Datasheet — K0.6Cs0.4Cl
ML-estimated C_12 ........ 7.5 GPa